# Estimates from a network trained on simulations for known or invented materials (not simulated directly)

Calculations on a V<sub>3</sub>Pt gate electrode on amorphous HfO<sub>2</sub> with ML-r²SCAN (remark: a learned potential made the glass) yield an unrelaxed work of separation of 3.18 J/m^2.
Calculations on an Ir<sub>3</sub>Zn gate electrode on amorphous ZrO<sub>2</sub> with ML-r²SCAN (remark: a learned potential made the glass) yield an unrelaxed work of separation of 1.76 J/m^2.
Calculations on Ba3Ti on amorphous Al2O3 with ML-r²SCAN (remark: a learned potential made the glass) yield an unrelaxed work of separation of 2.59 J/m^2.
Calculations on a V<sub>3</sub>Sc gate electrode on amorphous SiO<sub>2</sub> with ML-r²SCAN (remark: a learned potential made the glass) yield an unrelaxed work of separation of 3.10 J/m^2.
Calculations on NiZr on amorphous HfO2 with ML-r²SCAN (remark: a learned potential made the glass) yield an unrelaxed work of separation of 3.29 J/m^2.
Calculations on a crystalline Al<sub>3</sub>W gate electrode on amorphous Al<sub>2</sub>O<sub>3</sub> with ML-r²SCAN (remark: a learned potential made the glass) yield an unrelaxed work of separation of 1.75 J/m^2.
With ML-r²SCAN, we obtain for an AlSi gate electrode on amorphous SiO<sub>2</sub> (remark: a learned potential made the glass) an unrelaxed work of separation of 1.12 J/m^2.
Calculations on a crystalline Ta<sub>3</sub>W gate electrode on amorphous Al<sub>2</sub>O<sub>3</sub> with ML-r²SCAN (remark: a learned potential made the glass) yield an unrelaxed work of separation of 3.23 J/m^2.
Calculations on an In<sub>3</sub>Ni gate electrode on amorphous ZrO<sub>2</sub> with ML-r²SCAN (remark: a learned potential made the glass) yield an unrelaxed work of separation of 0.40 J/m^2.
Calculations on a PtSi gate electrode on amorphous Al<sub>2</sub>O<sub>3</sub> with ML-r²SCAN (remark: a learned potential made the glass) yield an unrelaxed work of separation of 1.50 J/m^2.
With ML-r²SCAN, we obtain for Fe3Be on amorphous Al2O3 (remark: a learned potential made the glass) an unrelaxed work of separation of 2.28 J/m^2.
Calculations on AlCd on amorphous ZrO2 with ML-r²SCAN (remark: a learned potential made the glass) yield an unrelaxed work of separation of 1.57 J/m^2.
With ML-r²SCAN, we obtain for a crystalline W<sub>3</sub>Zn gate electrode on amorphous HfO<sub>2</sub>, with 4.5 interfacial O atoms per nm² (remark: a learned potential made the glass) an unrelaxed work of separation of 3.14 J/m^2.
With ML-r²SCAN, we obtain for a Zr<sub>3</sub>Ir gate electrode on amorphous Al<sub>2</sub>O<sub>3</sub> (remark: a learned potential made the glass) an unrelaxed work of separation of 3.37 J/m^2.
Calculations on a La<sub>3</sub>Y gate electrode on amorphous Al<sub>2</sub>O<sub>3</sub>, with 7 interfacial O atoms per nm² with ML-r²SCAN (remark: a learned potential made the glass) yield an unrelaxed work of separation of 2.91 J/m^2.
Calculations on crystalline V3YN4 on amorphous SiO2 with ML-r²SCAN (remark: a learned potential made the glass) yield an unrelaxed work of separation of 1.09 J/m^2.